Calculated results with some random noise added

approximate r2SCAN predicts that vacancy-assisted S on O sites (with V_O) carrying total charge +2 in Y2O3 (bixbyite) has a long-range migration barrier (in all three dimensions) of 2.63 eV.

approximate r2SCAN predicts that Mn on interstitial sites, q = +3 in SnO2 in P42/mnm (rutile, unpaired electrons: 4) has an activation energy for migration (along [0 0 1]) of 0.46 eV.

approximate HSE06 predicts that interstitially diffusing Hf carrying total charge +2 in wurtzite AlN has a migration enthalpy (within the (0 0 1) plane) of 2.07 eV.

approximate HSE06 predicts that the -2 state of the C interstitial in YF3 in Pnma (orthorhombic, unpaired electrons: 2) has a rate-limiting migration barrier (along [0 0 1]) of 1.57 eV.

approximate r2SCAN predicts that In migration by the vacancy mechanism in C in Fd-3m (diamond-cubic, on C's site, paired with a vacancy of C, charge -2, unpaired electrons: 1) (remark: r2SCAN's barrier changed by -0.86 eV from the smaller supercell to the larger, so it may not be converged in the cell's size) has a diffusion barrier (in all three dimensions) of 10.26 eV.

approximate r2SCAN predicts that the interstitial Pd atom with charge +2 in wurtzite BeO has a rate-limiting migration barrier (in all three dimensions) of 1 eV.

approximate r2SCAN predicts that Al migration by the interstitial mechanism in Cu2O in Pn-3m (cuprite, charge +1) (remark: The r2SCAN search in the smaller supercell gave a path whose top lies 0.6 eV above this path's highest saddle in that same cell; r2SCAN's barrier changed by +0.35 eV from the smaller supercell to the larger, so it may not be converged in the cell's size; In r2SCAN a form with the displaced host atom further from the guest, or the host further rearranged, lies up to 0.2 eV below the lowest compact form) has a migration barrier (in all three dimensions) of 1.17 eV.

approximate HSE06 gives Ti substituting Zn and migrating via a Zn vacancy in charge state 0 in ZnSe (zinc-blende) an activation energy for migration (in all three dimensions) of 1.66 eV.